Compound & Space group & Case & Method & Remark & Result \\
\hline
hexagonal CdS (10$\bar{1}$0)/ZrCl$_2$ (0001) & - & - & ML-r2SCAN+rVV10 & this method failed a lab check & work of separation per unit area 0.2 J/m² \\
Li3N & Pm-3m & (111) surface, from the bulk band edges & ML-r2SCAN meta-GGA & - & ionization potential (IP) 2.7 eV \\
Al$_{0.5}$Ga$_{0.5}$P/AlP heterojunction, coherently strained to (001)-oriented AlAs & - & - & ML-HSE06 + spin-orbit coupling & this method failed a lab check & ΔE$_c$ (AlP relative to Al$_{0.5}$Ga$_{0.5}$P) -0.2 eV \\
KFePt$_3$O$_8$(11$\bar{1}$) surface & No. 8 & - & ML-r2SCAN meta-GGA & - & surface energy γ 1.0 J/m² \\
La$_2$Mo$_2$O$_7$ & No. 58 & - & ML-r2SCAN+U & - & hole mass 4 mₑ \\
La$_3$IrO$_6$(010) surface & No. 36 & from the bulk band edges & ML-r2SCAN+U & - & ionization potential (IP) 3.8 eV \\
BaZn$_2$B$_2$ & No. 139 & B vacancy hopping, path: the easiest & ML-r2SCAN on a learned potential's paths & - & migration barrier 2.1 eV \\
Y5Sn3 on GaN(0001) & - & - & ML-r2SCAN with HSE06 band edges & this method failed a lab check & φ$_{Bn}$ 0.7 eV \\
W$_2$ReC$_3$ & No. 190 & - & ML-DFT (PBEsol) & - & shear modulus of elasticity 249 GPa \\
WC (10$\bar{1}$0)/Li$_3$Sb (110) interface & - & - & ML-r2SCAN+rVV10 with HSE06 band edges & this method failed a lab check & φ$_{Bn}$ 0.4 eV \\
Al$_{0.75}$Ga$_{0.25}$As/In$_{0.125}$Al$_{0.1875}$Ga$_{0.6875}$As$_{0.75}$Sb$_{0.25}$ heterojunction, coherently strained to (001)-oriented GaAs & - & - & ML-HSE06 + spin-orbit coupling & this method failed a lab check & ΔE$_v$ (Al$_{0.75}$Ga$_{0.25}$As relative to In$_{0.125}$Al$_{0.1875}$Ga$_{0.6875}$As$_{0.75}$Sb$_{0.25}$) -0.8 eV \\
1L MoSSe (Se side down) in contact with Nb$_2$CS$_2$ & - & - & ML-r2SCAN+rVV10 & - & energy per unit area to separate the interface into unrelaxed slabs 0.4 J/m² \\
Rh/ZnTe (110) metal-semiconductor junction & - & - & ML-r2SCAN meta-GGA & - & γ$_{int}$ 0.9 J/m² \\
Ti$_{16}$Mn$_{12}$Cu$_3$Ni & No. 7 & - & ML-HSE06 hybrid DFT & - & predicted electronic band gap 0.0 eV \\
PdCr$_2$O$_6$ & No. 194 & - & ML-r2SCAN meta-GGA & - & bulk modulus B$_0$ 145 GPa \\
crystalline Nb3AlV4 on amorphous Al2O3 & - & - & ML-r2SCAN meta-GGA & a learned potential made the glass & work per unit area to separate the interface without relaxation 2.9 J/m² \\
Fm-3m K2O(111) on F-43m SiC(110), fit 4 & - & - & ML-r2SCAN+rVV10 & this method failed a lab check & work of separation per unit area 0.6 J/m² \\
SrNi$_2$Sb$_4$ & No. 139 & - & ML-r2SCAN meta-GGA & - & plasma energy 4.1 eV \\
SnC & P3m1 & P on C's site & ML-r2SCAN with HSE06 band edges & further charges may be stable & (1+/0) charge transition level above the VBM 1.1 eV \\
elemental silver & - & dilute limit of In doping & ML-r2SCAN meta-GGA & - & heat of solution with respect to the pure elemental solute -0.3 eV \\
SiZrO$_x$ glass (Si:Zr = 58:42) & - & - & ML-r2SCAN with HSE06's shift & a learned potential made the glass; this method failed a lab check & predicted Tauc gap 5.7 eV \\
Sc$_3$CoPd & No. 69 & - & ML-HSE06 hybrid DFT & - & predicted electronic band gap 0.0 eV \\
Sr$_6$MgHf(BO$_3$)$_6$ & No. 148 & - & ML-r2SCAN meta-GGA & - & average linear thermal expansion coefficient at 300 K 11 ppm/K \\
ZrB$_2$/3C-SiC (110) metal-semiconductor junction & - & - & ML-r2SCAN meta-GGA & - & γ$_{int}$ 3.1 J/m² \\